crystal & space group & case & functional & result \\
\hline
monoclinic InHfSbS$_{5}$(10$\bar{3}$) & P2$_{1}$/m & from the bulk band edges & ML-DFT-HSE06 & valence band maximum below the vacuum level 6.1 eV \\
rhombohedral Zn$_{2}$HgMo$_{2}$S$_{9}$ & R32 & - & ML-r2SCAN+U & bulk modulus 20 GPa \\